These notes report only estimates from a machine-learned model of what the named methods would give, not calculations or measurements. Some random noise has been added.

The entry for the N_i defect at the interface of silicon(100) with an overlayer of lead (remark: an idealized interface) records the ML-estimated DFT-r2SCAN interfacial dopant segregation energy as -1.8 eV.
Using ML-estimated DFT-r2SCAN, we find that the dopant segregation energy (best interface site relative to the semiconductor interior, negative if the interface is preferred) for S on a host lattice site at the boundary between SiGe(100) and a film of a-Ti₀.₈Si₀.₂O₂ (remark: an idealized interface; a learned potential made the glass) is -1.2 eV.
The ML-estimated DFT-r2SCAN segregation energy (minimum dopant energy over interface sites minus its energy within the semiconductor) for a single Zn interstitial at the plane of contact between Ni₃Ge and SiGe(100) (remark: an idealized interface) is about -2.5 eV.
According to ML-estimated DFT-r2SCAN, the segregation energy (minimum dopant energy over interface sites minus its energy within the semiconductor) for one Ta atom in an interstitial position sitting between the tungsten carbide film and the silicon(111) surface (remark: an idealized interface) equals -3.0 eV.
The interface segregation energy (lowest-energy interface site minus semiconductor bulk site) that ML-estimated DFT-r2SCAN assigns to erbium on silicon(110) with interstitial Ag at the interface (remark: an idealized interface) is -3.10 eV.
Density functional theory with ML-estimated DFT-r2SCAN puts the dopant segregation energy for the strontium monogermanide/silicon(110) heterointerface hosting Ge occupying one Si site (remark: an idealized interface) at -0.3 eV.
For P at a site normally held by Si located at the silicon(110)/trichromium silicide boundary (remark: an idealized interface), we find the ML-estimated DFT-r2SCAN best-site segregation energy to be about -0.8 eV.
Going by ML-estimated DFT-r2SCAN, the bulk-to-interface transfer energy (dopant energy at the best interface site minus that in the semiconductor) for Be on a host lattice site sitting between the PtSn₄ (relaxed from COD 1522862) film and the silicon(110) surface (remark: an idealized interface) should be about -2.27 eV.
In the ML-estimated DFT-r2SCAN description of an extra Ru atom between lattice sites at the interface of silicon(100) with an overlayer of ScNi₂Ga (remark: an idealized interface), the dopant segregation energy (best interface site relative to the semiconductor interior, negative if the interface is preferred) is -2.2 eV.
For interstitial Mn where Lu₃Si₅ meets germanium(100) (remark: an idealized interface), the ML-estimated DFT-r2SCAN interface segregation energy is about -4.0 eV.
Note that the ML-estimated DFT-r2SCAN interfacial segregation energy for Ag at an interstitial site at the interface that silicon(110) forms with gadolinium monosilicide (remark: an idealized interface) is -3.5 eV.
